Predictions of a model fitted to DFT for known or invented materials (not first-principles results)

## SrAg2GeSe4 (I-4, No. 82)
ML-r²SCAN and r²SCAN+rVV10 results
electronic permittivity: 7.27

## Rb2KInBr4 (P2/m)
ML-r²SCAN+rVV10 results
mean electron effective mass: 0.60 electron masses